Formula; Functional; Remark; Estimated optical band gap (Tauc) [eV]
(SiO2)0.658(Al2O3)0.275(P2O5)0.067 glass; ML-r²SCAN with HSE06's shift; "a learned potential made the glass; this method failed a lab check"; 6.65
(Sc2O3)0.45(Y2O3)0.42(La2O3)0.13 glass; ML-r²SCAN with HSE06's shift; "a learned potential made the glass; this method failed a lab check"; 5.34
(Sc2O3)0.449(TiO2)0.551 glass; ML-r²SCAN with HSE06's shift; "a learned potential made the glass; this method failed a lab check"; 4.39
Y0.44Mg0.4Si0.16O1.127N0.168 glass; ML-r²SCAN with HSE06's shift; "a learned potential made the glass; this method failed a lab check"; 4.30
Sr34Te55Se11 glass (at.%); ML-r²SCAN with HSE06's shift; "a learned potential made the glass; this method failed a lab check"; 1.46
K7Te33Se60 glass (at.%); ML-r²SCAN with HSE06's shift; "a learned potential made the glass; this method failed a lab check"; 0.89
Si16Te6Se48S30 glass (at.%); ML-r²SCAN with HSE06's shift; "a learned potential made the glass; this method failed a lab check"; 1.57
B0.78Sr0.22O1.011N0.253 glass; ML-r²SCAN with HSE06's shift; "a learned potential made the glass; this method failed a lab check"; 5.47
amorphous As48Bi26S22Se4; ML-r²SCAN with HSE06's shift; "a learned potential made the glass; this method failed a lab check"; 0.91
Ge40As24Te28S8 glass (at.%); ML-r²SCAN with HSE06's shift; "a learned potential made the glass; this method failed a lab check"; 0.47
amorphous Si66Au34 oxynitride with 14% N; ML-r²SCAN with HSE06's shift; "a learned potential made the glass; this method failed a lab check"; 3.86
(SiO2)0.89(ZnO)0.11 glass; ML-r²SCAN with HSE06's shift; "a learned potential made the glass; this method failed a lab check"; 5.95